Estimates from a network trained on simulations for materials that may not exist (not first-principles results).

Within ML-r2SCAN, Dy3BC3 in P4/mmm is found to have an interband ε2 (5 eV) of 6.12.
Within ML-r2SCAN, Zr6As2S in No. 12 is found to have an interband ε2 (5 eV) of 9.6.
Within ML-r2SCAN, the protactinium antimonide Pa5Sb4 in No. 87 is found to have an interband ε2 (5 eV) of 11.3.
SnRu2 in Cmcm was studied in ML-r2SCAN, where its interband ε2 (5 eV) equals 9.7.
YNb6Sn6 intermetallic in No. 164 was studied in ML-r2SCAN, where its interband ε2 (5 eV) equals 13.0.
Within ML-r2SCAN, Sc3Au9In2 in Immm is found to have an interband ε2 (5 eV) of 7.01.
NbZn2Cu4Pd14Rh3 in No. 156 was studied in ML-r2SCAN, where its interband ε2 (5 eV) equals 5.90.
Within ML-r2SCAN, Ce4SbS3 in No. 65 is found to have an interband ε2 (5 eV) of 6.10.